These calculated values have been blurred a little, so none is exact

According to approximate HSE06 hybrid DFT, the complex formed by a N-on-O substitution and a C-on-Al substitution (N<sub>O</sub>–C<sub>Al</sub>) in α-Al<sub>2</sub>O<sub>3</sub> has a transition level above valence band (0/-2) of 6.39 eV.

At the approximate HSE06 hybrid DFT level, Sc on Ga's site next to a vacancy of N in wurtzite GaN (space group P63mc) shows a transition level above valence band (+3/+2) of -0.13 eV.

According to approximate HSE06 hybrid DFT, the complex formed by H at an interstitial site and a substitutional Ge dopant (H<sub>i</sub>–Ge<sub>Si</sub>) in diamond cubic Si has a transition level above valence band (+1/-1) of 0.81 eV.

According to approximate HSE06 hybrid DFT, the complex formed by a Mg-on-Hf substitution and a La-on-Hf substitution (Mg<sub>Hf</sub>–La<sub>Hf</sub>) in ordered Hf<sub>0.5</sub>Zr<sub>0.5</sub>O<sub>2</sub> (space group Pc, #7) (ordered alloy phase) has a transition level above valence band (-1/-3) of 1.68 eV.

At the approximate HSE06 hybrid DFT level, the complex formed by a Na-on-Mg substitution and a N-on-O substitution (Na<sub>Mg</sub>–N<sub>O</sub>) in Mg1 O1 (space group Fm-3m, #225) shows a transition level above valence band (+3/0) of 0.31 eV.

According to approximate HSE06 hybrid DFT, the complex formed by H at an interstitial site and a C-on-O substitution (H<sub>i</sub>–C<sub>O</sub>) in cubic In<sub>2</sub>O<sub>3</sub> (remark: the host may rearrange around C_O–H_i(+5); C_O–H_i(+5) may not be converged; the host may rearrange around C_O–H_i(+3)) has a transition level above valence band (+5/+3) of 1.2 eV.

According to approximate HSE06 hybrid DFT, a vacancy on the N sublattice (V<sub>N</sub>) in c-BN (remark: v_N can rearrange into a lower defect) has a transition level above valence band (+2/+1) of 0.97 eV.

At the approximate HSE06 hybrid DFT level, the complex formed by a vacancy on the O sublattice and an In-on-Ga substitution (V<sub>O</sub>–In<sub>Ga</sub>) in β-Ga<sub>2</sub>O<sub>3</sub> (space group C2/m, #12) shows a transition level above valence band (+2/0) of 2.59 eV.